Machine-learning estimates, not calculations

With ML-predicted r²SCAN+rVV10, we obtain for cubic PdCu3(111)/hexagonal C(0001) a separation work of 0.5 J/m².
Calculations on cubic ScRh3(111)/cubic LaRh2(111) with ML-predicted r²SCAN+rVV10 yield a separation work of 3.6 J/m².
With ML-predicted r²SCAN+rVV10, we obtain for orthorhombic Ag3Sn(100)/hexagonal Ti(0001) a separation work of 3.2 J/m².
Calculations on orthorhombic NbB(010)/orthorhombic CaBr2(110) with ML-predicted r²SCAN+rVV10 (remark: this method failed a lab check: work of separation) yield a separation work of 0.7 J/m².
Calculations on tetragonal VNi3(001)/cubic Fe4N(100) with ML-predicted r²SCAN+rVV10 yield a separation work of 5.1 J/m².
With ML-predicted r²SCAN+rVV10, we obtain for Pm-3m TiRe(100) on I4/mcm Ir3Si(101) a separation work of 5.4 J/m².
Calculations on P63/mmc AlTi4N3(0001) on Fd-3m Pd13Te3(111) with ML-predicted r²SCAN+rVV10 yield a separation work of 4.4 J/m².
With ML-predicted r²SCAN+rVV10, we obtain for Fd-3m LaNi2(111) on Cmcm YSi(010) a separation work of 1.8 J/m².
Calculations on NiAl(110) on MgCO3(10−14) (calcite structure) with ML-predicted r²SCAN+rVV10 (remark: this method failed a lab check: a work of adhesion's change between two substrates) yield an ideal work of separation (W_sep) of 0.5 J/m².
With ML-predicted r²SCAN+rVV10, we obtain for tetragonal MnPd(101)/tetragonal Ag2ZnSnS4(001) (remark: this method failed a lab check: work of separation) a separation work of 1.6 J/m².
Calculations on cubic SrMg(110)/monoclinic Ni3Sn4(20-1) with ML-predicted r²SCAN+rVV10 yield a separation work of 1.9 J/m².
Calculations on P41212 MgAs4(100) on F-43m AlP(100) with ML-predicted r²SCAN+rVV10 yield a separation work of 1.5 J/m².